Ca₄As₂O(001) on WC(101̄0) by ML-r2SCAN+rVV10 (remark: this method failed a lab check) => interface separation energy 1.47 J m⁻²
trigonal CeCdI₆ in P3̄1m, trigonal by ML-HSE06 => estimated VBM–CBM gap 1.56 eV